Estimates, from a fitted model

For each compound: ML-estimated formation enthalpy [eV/atom]; ML-estimated bulk modulus [GPa]; ML-estimated T_m [K]; ML-estimated volume per atom [Å³/atom]; ML-estimated θ_D [K]
Cu1 I2: -0.23 18 649 32 134
Ag3TeP3C3O5: -0.77 25 793 17.0 209
FeSCl: -0.81 30 914 19.4 260
I1 N1: 0.57 10 346 28 120
Cu1 Eu3: -0.14 18 822 36 137
Ba2 Cl9 Pb2 Tl1: -1.90 25 853 30 159
Co<sub>0.58</sub>Ni<sub>0.42</sub>S<sub>0.89</sub>: -0.51 110 1271 14.3 383
Ba2 Ge1 K3 P3: -0.75 27 1184 31 223